Estimated by a model fitted to DFT

[ML-estimated r2SCAN+rVV10] P-6m2 WN(0001) on I4/mcm Ta2Si(101): work of separation = 6.15 J/m²
[ML-estimated r2SCAN+rVV10] C2/m Hf2Te(001) on R-3m LiPb(10-11): work of separation = 1 J/m²
[ML-estimated r2SCAN+rVV10] tetragonal Ga2AsP(100) [zincblende (110)] on monoclinic Ga2Se3(010): work of separation = 1.38 J/m²
[ML-estimated r2SCAN+rVV10] hexagonal La10Si8O3(10-10) on orthorhombic Cu3Sn(100): work of separation = 1.99 J/m²
[ML-estimated r2SCAN+rVV10] pyrochlore Bi2Ru2O7(110) on cubic BeSe(110) (remark: this method failed a lab check: work of separation): work of separation = 1.7 J/m²
[ML-estimated r2SCAN+rVV10] hexagonal Co(10-11) on orthorhombic Ir3Si4(100): work of separation = 3.83 J/m²
[ML-estimated r2SCAN+rVV10] hexagonal NbSi2(10-10) on trirutile Bi2MgO6(110) (remark: this method failed a lab check: work of separation): work of separation = 5.69 J/m²
[ML-estimated r2SCAN+rVV10] Pbcn W2C(101) on P63/mmc RhTe(10-11): work of separation = 3.7 J/m²
[ML-estimated r2SCAN+rVV10] orthorhombic Bi2GeO5(110) on orthorhombic SrCO3(100): work of separation = 0.77 J/m²
[ML-estimated r2SCAN+rVV10] hexagonal NbN(10-11) on fluorite ThO2(111) (remark: this method failed a lab check: work of separation): work of separation = 1.8 J/m²
[ML-estimated r2SCAN+rVV10] Pt3Sn(111) on B-ended TiB2(0001) (aluminium diboride structure) (remark: this method has passed no lab check, and failed one on pairs that react): work of separation = 3.39 J/m²
[ML-estimated r2SCAN+rVV10] Pm-3m NbO(100) on Fm-3m Li3Sb(100) (remark: this method failed a lab check: work of separation): work of separation = 1.37 J/m²
[ML-estimated r2SCAN+rVV10] hexagonal LaGa2(10-11) on bcc Li(110): work of separation = 1.5 J/m²
[ML-estimated r2SCAN+rVV10] orthorhombic Ti6Ge5(010) on cubic Ba3SnO(110): work of separation = 1.59 J/m²
[ML-estimated r2SCAN+rVV10] rutile IrO2(100) on cubic Pd16S7(110): work of separation = 2.41 J/m²
[ML-estimated r2SCAN+rVV10] P63mc CdSe(0001)A on Fm-3m K2O(111): work of separation = 0.88 J/m²
[ML-estimated r2SCAN+rVV10] half-Heusler TaRuSb(100) on cubic CoO(100): work of separation = 1.63 J/m²
[ML-estimated r2SCAN+rVV10] cubic Ni3Ge(100) on rhombohedral BaGeF6(01-12) (remark: this method failed a lab check: work of separation): work of separation = 0.67 J/m²
[ML-estimated r2SCAN+rVV10] tetragonal Ti3Ge(110) on hexagonal V2AlC(0001): work of separation = 4.3 J/m²
[ML-estimated r2SCAN+rVV10] fcc Pt(111) on CsCl-type LiTl(100): work of separation = 3.04 J/m²
[ML-estimated r2SCAN+rVV10] Ba(110) on ZrSiO4(101) (remark: this method failed a lab check: a work of adhesion's change between two substrates): work of separation = 1.38 J/m²
[ML-estimated r2SCAN+rVV10] bcc Ta(100) on antifluorite Li2O(111) (remark: this method failed a lab check: work of separation): work of separation = 1.05 J/m²
[ML-estimated r2SCAN+rVV10] hexagonal Ti(10-11) on cubic Yb(100): work of separation = 2.19 J/m²
[ML-estimated r2SCAN+rVV10] MAX-phase Ti2GaN(0001) on zinc-blende BeTe(111)A (remark: this method failed a lab check: work of separation): work of separation = 2.53 J/m²
[ML-estimated r2SCAN+rVV10] L10 NbIr(100) on tetragonal SnF4(001) (remark: this method failed a lab check: work of separation): work of separation = 2.96 J/m²
[ML-estimated r2SCAN+rVV10] cubic NiAl(111) on tetragonal HfO2(101) (remark: this method failed a lab check: work of separation): work of separation = 1.53 J/m²
[ML-estimated r2SCAN+rVV10] cubic LiZn(111) on cubic BeSe(110) (remark: this method failed a lab check: work of separation): work of separation = 0.65 J/m²
[ML-estimated r2SCAN+rVV10] Fm-3m ScB12(110) on R-3c GaF3(01-12) (remark: this method failed a lab check: work of separation): work of separation = 1.34 J/m²
[ML-estimated r2SCAN+rVV10] antifluorite Ir2P(100) on L12 VIr3(100): work of separation = 8.06 J/m²
[ML-estimated r2SCAN+rVV10] hexagonal Hf(10-11) on orthorhombic VB(010): work of separation = 5.3 J/m²
[ML-estimated r2SCAN+rVV10] fcc Al(110) on rhombohedral Sr2NI(0001) (remark: this method failed a lab check: work of separation): work of separation = 0.22 J/m²
[ML-estimated r2SCAN+rVV10] cubic ScPdSb(110) on hexagonal ZnO(0001)B: work of separation = 2.03 J/m²